Within ML-r2SCAN+U+rVV10, C₁₂H₁₈Cr₃N₄O₁₈ in #2 is found to have a CBM effective mass of 18 m0.